Within ML-r²SCAN with HSE06 band edges, substitutional P on the Ge site in TiPtGe in F-43m, no. 216 (remark: further charges may be stable) is found to have a donor level (1+/0) above E$_{v}$ of 1.6 eV.
Mn4Sr3N2 in Pmmn was studied in ML-DFT (r2SCAN), where its heat of formation equals -0.5 eV per atom.